Estimates from a network trained on simulations for possibly hypothetical materials (not first-principles results)

We ran ML-r²SCAN shifted to the HSE06 gap on Ag3AuS2 [P1] and found that its optical birefringence (λ → ∞) is 0.227.

We ran ML-r²SCAN on YMg7Zn5 [Imm2] and found that its absorptive part of the interband relative permittivity at 1.25 eV is 50.1.

When C2H2BiClF3N [P-1] is calculated with ML-r²SCAN+SOC, the conduction-electron spin splitting is 0.0 meV.

We ran ML-r²SCAN+U on MnPd2F8 [C2/c] (T = 300 K) and found that its phonon thermal conductivity for a grain size of 100 nm is 2.00 W/(m·K).